Machine-learning estimates, not calculations

When a pair made of Cl incorporated on the C sublattice and F incorporated on the C sublattice in 4H-SiC (P6₃mc) is calculated with estimated HSE06 hybrid DFT, the binding energy Eb for (Cl_C-F_C)•••• formed from Cl_C••• + F_C• (positive means attraction) is -0.14 eV.